Machine-learning estimates, not calculations

Q: What does estimated r2SCAN+rVV10 give for Cmcm LaRh(010) on Pnma ZrPtGe(001)?
A: The work of interfacial separation is 2.5 J/m^2.

Task: estimate the estimated r2SCAN+rVV10 result for Zr2InN(0001) (P6_3/mmc) on top of V3Si(111) (Pm-3n).
Answer: work of interfacial separation 4.2 J/m^2